Estimates for ideal, clean interfaces

[ML-predicted r²SCAN+rVV10] hexagonal TiB2(0001) grown on palmierite-type Ba3V2O8(0001) (remark: this method failed a lab check: work of separation): work of separation = 0.7 J/m²
[ML-predicted r²SCAN+rVV10] cubic ThN(111) grown on hexagonal Mg(10-11): work of separation = 1.8 J/m²
[ML-predicted r²SCAN+rVV10] tetragonal Hf3Te2(001) grown on orthorhombic ZnAs(100) (remark: this method failed a lab check: work of separation): work of separation = 0.4 J/m²
[ML-predicted r²SCAN+rVV10] tetragonal Pt2Si(112) grown on TaN(10-11) (P-62m): work of separation = 2.8 J/m²
[ML-predicted r²SCAN+rVV10] orthorhombic ScSi(010) grown on tetragonal CuAlSe2(110) (remark: this method failed a lab check: work of separation): work of separation = 1.4 J/m²
[ML-predicted r²SCAN+rVV10] Pnma CaZrO3(001) on I-42d CuGaSe2(110): work of separation = 1 J/m²
[ML-predicted r²SCAN+rVV10] Pmmn Ag3Sn(001) on P42/mmc PtS(110) (remark: this method failed a lab check: work of separation): work of separation = 1.7 J/m²
[ML-predicted r²SCAN+rVV10] cubic LuS(100) grown on orthorhombic PtGe(001): work of separation = 2 J/m²
[ML-predicted r²SCAN+rVV10] tetragonal NbAs(001) grown on tetragonal SnO(001) (remark: this method failed a lab check: work of separation): work of separation = 1.9 J/m²
[ML-predicted r²SCAN+rVV10] hexagonal Nb2AlC(0001) grown on orthorhombic perovskite YScO3(110) (remark: this method failed a lab check: work of separation): work of separation = 2.1 J/m²
[ML-predicted r²SCAN+rVV10] Pnma CaSnO3(001) on Fm-3m NaCl(110): work of separation = 0.9 J/m²
[ML-predicted r²SCAN+rVV10] rhombohedral Bi2Te2S(0001) grown on tetragonal BaTe2(100): work of separation = 0.4 J/m²
[ML-predicted r²SCAN+rVV10] C2/m NbSb2(20-1) on Fm-3m Pd(110): work of separation = 3 J/m²
[ML-predicted r²SCAN+rVV10] Fddd RuGa2(010) on I-42d CuInSe2(110): work of separation = 1.3 J/m²
[ML-predicted r²SCAN+rVV10] hexagonal Cd(0001) grown on orthorhombic Ir2Si(001): work of separation = 2.3 J/m²
[ML-predicted r²SCAN+rVV10] body-centered cubic Nb(100) grown on cubic YSe(100): work of separation = 1.8 J/m²
[ML-predicted r²SCAN+rVV10] P63/mmc Er(10-11) on Pa-3 PdAs2(100): work of separation = 3.4 J/m²
[ML-predicted r²SCAN+rVV10] Ni(001) on Ta-ended Ta2B(001) (CuAl2 structure) (remark: this method has passed no lab check, and failed one on pairs that react): work of separation = 5.4 J/m²
[ML-predicted r²SCAN+rVV10] Pm-3m AuZn(110) on Pm-3m Cu3Au(110): work of separation = 2.7 J/m²
[ML-predicted r²SCAN+rVV10] orthorhombic ScGe2(010) grown on rhombohedral BiAlO3(11-20) (remark: this method failed a lab check: work of separation): work of separation = 2.5 J/m²
[ML-predicted r²SCAN+rVV10] rhombohedral Ti5Al2C3(0001) grown on tetragonal TiGa3(112): work of separation = 3.8 J/m²
[ML-predicted r²SCAN+rVV10] hexagonal PbI2(0001) [4H polytype] grown on trigonal Mg4Ta2O9(0001): work of separation = 0.3 J/m²
[ML-predicted r²SCAN+rVV10] cubic LaRh2(100) grown on monoclinic ZrSe3(001) (remark: this method failed a lab check: work of separation): work of separation = 1.8 J/m²
[ML-predicted r²SCAN+rVV10] cubic LaRu2(110) grown on cubic HoTl(110): work of separation = 3.1 J/m²
[ML-predicted r²SCAN+rVV10] TaN(10-11) (P-62m) grown on rhombohedral RbNdO2(10-14) (remark: this method failed a lab check: work of separation): work of separation = 1.1 J/m²
[ML-predicted r²SCAN+rVV10] C2/m Ni3Sn4(20-1) on Pm-3m NiAl(110): work of separation = 2.6 J/m²
[ML-predicted r²SCAN+rVV10] B2 ThTe(110) grown on B2 LiTl(110): work of separation = 1.2 J/m²
[ML-predicted r²SCAN+rVV10] orthorhombic perovskite SrRuO3(100) grown on cubic LiBr(100) (remark: this method failed a lab check: work of separation): work of separation = 0.9 J/m²
[ML-predicted r²SCAN+rVV10] orthorhombic Cr3C2(100) grown on hexagonal WSe2(0001) (remark: this method failed a lab check: work of separation): work of separation = 1.4 J/m²
[ML-predicted r²SCAN+rVV10] rhombohedral Ba2PCl(10-14) grown on tetragonal AlInAs2(100) [zincblende (110)]: work of separation = 0.8 J/m²
[ML-predicted r²SCAN+rVV10] Cu3Au-type HfIr3(100) grown on CsCl-type TbMg(100): work of separation = 4.9 J/m²
[ML-predicted r²SCAN+rVV10] R-3c LaCuO3(11-20) on F-43m ZnS(110) (remark: this method failed a lab check: work of separation): work of separation = 1.1 J/m²